| Crystal | Space group | System | Method | Remark | Result |
|---|---|---|---|---|---|
| Ag3VS4 | P-43m | - | ML-r2SCAN+rVV10 | - | hole mass 0.81 m_e |
| amorphous Ge7Te50Se43 (at.%) | - | - | ML-r2SCAN with HSE06's shift | a learned potential made the glass; this method failed a lab check | predicted Tauc gap 0.76 eV |
| K2TaSbO6 | P4/mmm | - | ML-r2SCAN meta-GGA | - | hole mass 1.93 m_e |
| amorphous SiO2/HfO2 with a mixed-oxide dipole layer (50% Ga, 50% Ra) | - | - | ML-r2SCAN meta-GGA | a learned potential made the glass; this method failed a lab check; the HfO2 is largely crystalline | threshold shift -0.662 V |
| amorphous Si0.72Al0.22Ti0.06O0.985N0.604 | - | - | ML-r2SCAN meta-GGA | a learned potential made the glass | formation energy -2.17 eV/atom |
| TiNbSi | P-62m | - | ML-r2SCAN meta-GGA | - | plasma frequency 2.47 eV |
| RuAl(110)/monolayer SnS2 contact | - | - | ML-r2SCAN+rVV10 | - | unrelaxed work of separation 5.86 J/m² |
| amorphous In55Si24Sn17Ga4 oxide | - | - | ML-r2SCAN+rVV10 | a learned potential made the glass | density 5.70 g/cm³ |
| In0.625Ga0.375As0.8125P0.1875/In0.5Al0.5As0.875P0.125 on InP(001) | - | - | ML-HSE06 with spin–orbit coupling | this method failed a lab check | hole barrier from the first layer into the second 0.25 eV |
| amorphous La0.59Si0.36Ta0.05O1.39N0.226 | - | - | an ML model of a learned potential | - | density 5.34 g/cm³ |
| In0.9375Ga0.0625As0.125P0.875/In0.6875Ga0.3125As0.75Sb0.25 on InP(001) | - | - | ML-HSE06 with spin–orbit coupling | this method failed a lab check | hole barrier from the first layer into the second -0.75 eV |
| Y2Ge2Se7 | P21/c | Zr on Y's site | ML-r2SCAN with HSE06 band edges | further charges may be stable | transition level above valence band (+1/0) 1.59 eV |